Estimated by a model fitted to DFT

Within surrogate HSE06, the nearest-neighbour configuration of Sb occupying one Al site and the N-on-O substitution in sapphire (Al2O3) (remark: shallow levels aren't counted) is found to have a ε(+4/+3) above the valence band maximum of 0.29 eV.
An extra, interstitial Fe atom beside substitutional Be on the Si sublattice in 4H-SiC (P63mc) was studied in ML-estimated HSE06 (remark: shallow levels aren't counted), where its ε(0/-1) referenced to the valence band edge equals 1.65 eV.
A Lu atom occupying a Hf site paired with an extra, interstitial Na atom in monoclinic HfO2 (P21/c) was studied in surrogate HSE06, where its pair binding energy at total charge +1 equals 0.13 eV.
Substitutional Mg on the Hf sublattice paired with substitutional Te on the O sublattice in HfZrO4 (Pc) (an ordered alloy) was studied in surrogate HSE06, where its binding energy (attraction positive) for Mg_Hf(-2) + Te_O(+4) → Mg_Hf–Te_O(+2) equals 3.24 eV.
Within ML-estimated HSE06, the nearest-neighbour pair of the Co interstitial and one Si atom in an interstitial position in silicon (remark: shallow levels aren't counted) is found to have a ε(+1/0) − E_V of 0.56 eV.
Within surrogate HSE06, one P atom in place of a host N atom adjacent to the Mn_Ga substitutional defect in wurtzite GaN (remark: shallow levels aren't counted) is found to have a CBM-referenced depth of ε(0/-1) of 1.08 eV.
Within ML-HSE06, a nearest-neighbor pair of Hf replacing a Zr atom and a Cd_Zr substitution in monoclinic ZrO2 is found to have a binding energy of the pair in charge state +1 of 0.03 eV.
Within surrogate HSE06, a copper interstitial paired with a potassium atom at an interstitial site in α-quartz SiO2 (P3221) is found to have a binding energy (positive if they attract) (Cu_i(-1) + K_i(+1) → Cu_i–K_i(0)) of 1.93 eV.
Within surrogate HSE06, B on Al's site next to Sn on Al's site in wurtzite AlN (remark: shallow levels aren't counted) is found to have a transition level for +2/+1 relative to the VBM of 0 eV.